Values estimated by a neural network for possibly hypothetical materials (not calculations):

Within ML-r2SCAN+rVV10, the Rh(001)/Ta-ended TaN(10−11) (tungsten carbide type) interface (remark: this method failed a lab check) is found to have a work of separation of 5.63 J/m².
Rh(111) on Ti5Si3(10−10) (Mn5Si3 structure) was studied in ML-r2SCAN+rVV10 (remark: this method failed a lab check), where its work of separation equals 5.35 J/m².
the Pt(001)/TiSi-ended Mn5Si3-type Ti5Si3(10−11) interface was studied in ML-r2SCAN+rVV10 (remark: this method failed a lab check), where its work of separation equals 5.31 J/m².
the Al3Sc(111)/TaN-ended TaN(0001) (ε-TaN type) interface was studied in ML-r2SCAN+rVV10 (remark: this method failed a lab check), where its work of separation equals 2.71 J/m².
the Mg(0001)/B-ended aluminium diboride-type ZrB2(0001) interface was studied in ML-r2SCAN+rVV10 (remark: this method failed a lab check), where its work of separation equals 3.85 J/m².
Within ML-r2SCAN+rVV10, Ni(111) on TiAl-ended Ti3AlN(001) (antiperovskite structure) (remark: this method failed a lab check) is found to have a work of separation of 4.19 J/m².
Pd(001) on Pd2Si(10−11) (Fe2P structure) was studied in ML-r2SCAN+rVV10 (remark: this method failed a lab check), where its work of separation equals 3.34 J/m².
Pt(001) on Na2O(111) (antifluorite structure) was studied in ML-r2SCAN+rVV10 (remark: this method failed a lab check), where its work of separation equals 0.92 J/m².